Estimates, from a fitted model

Columns: ML-estimated electrical resistivity ρ [μΩ-cm]; ML-estimated volume per atom [Å³ per atom]; ML-estimated bulk modulus [GPa]; ML-estimated total thermal conductivity [W/m·K]
Pd2PbSr (Fm-3m, cubic) is 29.9 22.3 63 25.7
Ta11Ge8 is 138 16.50 200 8.3
LaPb4 is 43.2 30.2 47 17.9
MgZrGe is 56 19.32 90 15.8
Cr17Te15 is 394 21.4 52 4.38
RbEuSn4As4 is 150 28.5 37 1.74
YSiRh3 is 53 15.67 170 16.3
NiFeSrAs2 is 96 18.97 61 9.3
Hf3Ba5Sb9 is 117 33.5 45 0.88
Lu2NiSi4Ga2 is 45.6 16.91 110 19.1
Nb2SN is 62 13.49 210 18.9
Rh2YB2C is 46.0 12.22 210 23.9
CsNb4Se6 is 280 23.9 50 1.37
Sn3PdCe is 62 24.3 75 13.2
CaSm2Sn2 is 84 29.6 55 5.2
ZnNiHo4 (F-43m, cubic) is 115 24.3 60 0.91
Co2GeC is 60 10.46 190 16.9
Ti3Si is 106 15.87 130 11.6
CuGa3Ca is 20.3 18.56 69 38.7
CeBAl2Os2 is 65 16.03 160 12.1
Ru8In9La26 is 221 30.1 49 0.80
Ga5Au3Pr2 is 42.3 19.57 100 19.1
Co0.95Fe0.05Te1.77 is 98 21.4 77 9.6
Bi5ZrNd3 is 100 28.7 65 8.3
Cu0.2V0.8 is 100 13.50 170 13.9
HoCuRh4 is 38.1 15.82 180 22.0
Pd6Al2Na5 is 13.1 18.64 67 58
Nb0.3OTa0.7 is 67 12.08 240 16.3
Zr15Cu4Bi10 is 88 22.2 100 10.6
B2Mo2Pt is 58 11.24 310 20.0
V9H12O is 58 7.53 130 19.3
Rh3DyC is 67 14.06 200 6.3